At the ML-r²SCAN level, Hf7Mn7Ga4TeSe24 [Pm, No. 6] (T = 300 K) shows a phonon thermal conductivity of the isotopically pure crystal of 1.53 W/mK. According to ML-r²SCAN, CsNaOsO4 [I-4, No. 82] has a directionally averaged lattice thermal conductivity κl at 300 K for a monoisotopic composition (Peierls–Boltzmann equation, r2SCAN) of 0.69 W/mK. At the ML-r²SCAN level, YLa2CON [R-3m, No. 166] shows a directionally averaged lattice thermal conductivity κl at 300 K for a monoisotopic composition (Peierls–Boltzmann equation, r2SCAN) of 5.0 W/mK. At the ML-r2SCAN+rVV10 level, SnCdBr4 [P2/m, No. 10] (temperature: 300) shows a directionally averaged lattice thermal conductivity κl at 300 K for a monoisotopic composition (Peierls–Boltzmann equation, r2SCAN) of 0.83 W/mK. At the ML-r2SCAN+rVV10 level, Mg2Cd2TeS3 [Pmn2_1, No. 31] (T = 300 K) shows a phonon thermal conductivity of the isotopically pure crystal of 4.5 W/mK. According to ML-r2SCAN+rVV10, K4LuSi4Bi3Se16 [P2_1, No. 4] (T = 300 K) has a phonon thermal conductivity of the isotopically pure crystal of 0.37 W/mK. According to ML-r²SCAN, BaLa2Np2O7 [I4_122, No. 98] (T = 300 K) has a phonon thermal conductivity of the isotopically pure crystal of 2.58 W/mK. At the ML-r²SCAN level, SiAs4Te7 [P-3m1, No. 164] (T = 300 K) shows a phonon thermal conductivity of the isotopically pure crystal of 1.15 W/mK. According to ML-r²SCAN, La2BiTh2O3NSe [Pmm2, No. 25] (temperature: 300) has a directionally averaged lattice thermal conductivity κl at 300 K for a monoisotopic composition (Peierls–Boltzmann equation, r2SCAN) of 6.9 W/mK. At the ML-r²SCAN level, CaGd2O4 [Fd-3m] (at 300 K) shows a phonon thermal conductivity of the isotopically pure crystal of 12.7 W/mK. According to ML-r²SCAN, ordered In0.5Ga0.5Sb [P-4m2, No. 115] has a directionally averaged lattice thermal conductivity κl at 300 K for a monoisotopic composition (Peierls–Boltzmann equation, r2SCAN) of 14.3 W/mK. According to ML-r²SCAN, PtGe2O6 [P2_1/c, No. 14] (T = 300 K) has a phonon thermal conductivity of the isotopically pure crystal of 28.1 W/mK. At the ML-r²SCAN level, Y2MoO6 [P42/mnm] shows a directionally averaged lattice thermal conductivity κl at 300 K for a monoisotopic composition (Peierls–Boltzmann equation, r2SCAN) of 4.9 W/mK. According to ML-r²SCAN, CsAc(SO4)2 [P21/m] (at 300 K) has a phonon thermal conductivity of the isotopically pure crystal of 0.87 W/mK. At the ML-r2SCAN+rVV10 level, CaCd2BeTe4 [I-4, No. 82] shows a directionally averaged lattice thermal conductivity κl at 300 K for a monoisotopic composition (Peierls–Boltzmann equation, r2SCAN) of 1.43 W/mK. At the ML-r2SCAN+rVV10 level, Li2Cu2SnGeTe6 [Cmc2_1, No. 36] (T = 300 K) shows a phonon thermal conductivity of the isotopically pure crystal of 2.64 W/mK. At the ML-r2SCAN+rVV10 level, CuAlSn2P4 [Pmn2_1, No. 31] (temperature: 300) shows a directionally averaged lattice thermal conductivity κl at 300 K for a monoisotopic composition (Peierls–Boltzmann equation, r2SCAN) of 25.4 W/mK. At the ML-r2SCAN+rVV10 level, MgCd2Se3 [P222_1, No. 17] shows a directionally averaged lattice thermal conductivity κl at 300 K for a monoisotopic composition (Peierls–Boltzmann equation, r2SCAN) of 3.8 W/mK. According to ML-r²SCAN, BaAl2O3(TeO3) [I-4, No. 82] (T = 300 K) has a phonon thermal conductivity of the isotopically pure crystal of 2.20 W/mK. According to ML-r2SCAN+rVV10, YOF [Pmmn, No. 59] (T = 300 K) has a phonon thermal conductivity of the isotopically pure crystal of 10.2 W/mK. According to ML-r²SCAN, Y2EuSe4 [I-42d, No. 122] (T = 300 K) has a phonon thermal conductivity of the isotopically pure crystal of 1.25 W/mK. According to ML-r2SCAN+rVV10, YAg3Te3 [R-3, No. 148] (T = 300 K) has a phonon thermal conductivity of the isotopically pure crystal of 0.50 W/mK. At the ML-r²SCAN level, Na4TaNb3O12 [R3, No. 146] (T = 300 K) shows a phonon thermal conductivity of the isotopically pure crystal of 2.68 W/mK. According to ML-r²SCAN, SrCa3HfMgF14 [R-3, No. 148] (T = 300 K) has a phonon thermal conductivity of the isotopically pure crystal of 1.55 W/mK.